Q: What does ML-r²SCAN+rVV10 with HSE06 band edges give for ML MoSi2N4/ZrSiS (remark: this method failed a lab check)?
A: The n-type barrier height is 1.3 eV.

Q: What does ML-r²SCAN+rVV10 with HSE06 band edges give for ML antimonene/TaN(100) (remark: this method failed a lab check)?
A: The n-type barrier height is 0.8 eV.

Task: estimate the ML-r²SCAN+rVV10 with HSE06 band edges result for ML MoSe2/TiSe2 (remark: this method failed a lab check).
Answer: n-type barrier height 1.5 eV

Task: estimate the ML-r²SCAN+rVV10 with HSE06 band edges result for ML PtS2/Mo(111) (remark: this method failed a lab check).
Answer: n-type barrier height 1.7 eV

Q: What does ML-r²SCAN+rVV10 with HSE06 band edges give for monolayer WSe2 on Rh(100) (remark: this method failed a lab check)?
A: The n-type barrier height is 1.0 eV.

Task: estimate the ML-r²SCAN+rVV10 with HSE06 band edges result for monolayer ZrS2 on Ni(111) (remark: this method failed a lab check).
Answer: n-type barrier height 0.5 eV

Q: What does ML-r²SCAN+rVV10 with HSE06 band edges give for monolayer WSi2N4 on In(101) (remark: this method failed a lab check)?
A: The n-type barrier height is 0.8 eV.

Task: estimate the ML-r²SCAN+rVV10 with HSE06 band edges result for monolayer WSSe (S side down) on Cu3Au(111) (remark: this method failed a lab check).
Answer: n-type barrier height 0.5 eV

Task: estimate the ML-r²SCAN+rVV10 with HSE06 band edges result for ML ZrNCl/Tl(10-10) (remark: this method failed a lab check).
Answer: n-type barrier height 0.1 eV

Q: What does ML-r²SCAN+rVV10 with HSE06 band edges give for monolayer ZrSe2 on TiN(100) (remark: this method failed a lab check)?
A: The n-type barrier height is 0.2 eV.

Task: estimate the ML-r²SCAN+rVV10 with HSE06 band edges result for ML MoS2/IrO2(110) (remark: this method failed a lab check).
Answer: n-type barrier height 1.2 eV

Q: What does ML-r²SCAN+rVV10 with HSE06 band edges give for ML GeS/Pb(111) (remark: this method failed a lab check)?
A: The n-type barrier height is 0.8 eV.

Task: estimate the ML-r²SCAN+rVV10 with HSE06 band edges result for ML WSSe (Se side down)/Ir(100) (remark: this method failed a lab check).
Answer: n-type barrier height 1.1 eV

Q: What does ML-r²SCAN+rVV10 with HSE06 band edges give for monolayer TiS3 on MoSi2(110) (remark: this method failed a lab check)?
A: The n-type barrier height is 0.2 eV.

Q: What does ML-r²SCAN+rVV10 with HSE06 band edges give for ML MoSe2/Tl(10-10) (remark: this method failed a lab check)?
A: The n-type barrier height is 0.4 eV.

Q: What does ML-r²SCAN+rVV10 with HSE06 band edges give for monolayer GaS on Ti(10-11) (remark: this method failed a lab check)?
A: The n-type barrier height is 1.7 eV.

Q: What does ML-r²SCAN+rVV10 with HSE06 band edges give for ML PbI2/In(101) (remark: this method failed a lab check)?
A: The n-type barrier height is -0.3 eV.

Task: estimate the ML-r²SCAN+rVV10 with HSE06 band edges result for ML ZrS3/RuAl(110) (remark: this method failed a lab check).
Answer: n-type barrier height 0.2 eV

Task: estimate the ML-r²SCAN+rVV10 with HSE06 band edges result for monolayer MoSSe (Se side down) on HfN(100) (remark: this method failed a lab check).
Answer: n-type barrier height 0.4 eV

Q: What does ML-r²SCAN+rVV10 with HSE06 band edges give for ML arsenene/Cu(110) (remark: this method failed a lab check)?
A: The n-type barrier height is 0.6 eV.

Q: What does ML-r²SCAN+rVV10 with HSE06 band edges give for ML WS2/In(101) (remark: this method failed a lab check)?
A: The n-type barrier height is 0.3 eV.

Q: What does ML-r²SCAN+rVV10 with HSE06 band edges give for ML SnS2/Al(111) (remark: this method failed a lab check)?
A: The n-type barrier height is 0.9 eV.

Q: What does ML-r²SCAN+rVV10 with HSE06 band edges give for ML PbI2/Nb2CS2 (remark: this method failed a lab check)?
A: The n-type barrier height is 1.6 eV.

Task: estimate the ML-r²SCAN+rVV10 with HSE06 band edges result for ML WS2/Cu(100) (remark: this method failed a lab check).
Answer: n-type barrier height 0.6 eV

Task: estimate the ML-r²SCAN+rVV10 with HSE06 band edges result for ML PbI2/ZrSiTe (remark: this method failed a lab check).
Answer: n-type barrier height 0.7 eV

Task: estimate the ML-r²SCAN+rVV10 with HSE06 band edges result for ML GaTe/Ga(010) (remark: this method failed a lab check).
Answer: n-type barrier height 0.7 eV

Q: What does ML-r²SCAN+rVV10 with HSE06 band edges give for ML InSe/TiTe2 (remark: this method failed a lab check)?
A: The n-type barrier height is 0.9 eV.

Task: estimate the ML-r²SCAN+rVV10 with HSE06 band edges result for ML ZrS2/NbN(100) (remark: this method failed a lab check).
Answer: n-type barrier height 0.3 eV

Q: What does ML-r²SCAN+rVV10 with HSE06 band edges give for monolayer ZrS3 on TiN(100) (remark: this method failed a lab check)?
A: The n-type barrier height is 0.2 eV.

Q: What does ML-r²SCAN+rVV10 with HSE06 band edges give for ML InSe/PdBi2 (remark: this method failed a lab check)?
A: The n-type barrier height is 0.1 eV.

Q: What does ML-r²SCAN+rVV10 with HSE06 band edges give for ML BiOCl/AuAl2(111) (remark: this method failed a lab check)?
A: The n-type barrier height is -0.4 eV.

Task: estimate the ML-r²SCAN+rVV10 with HSE06 band edges result for ML Bi2Se3/Cu(110) (remark: this method failed a lab check).
Answer: n-type barrier height -0.8 eV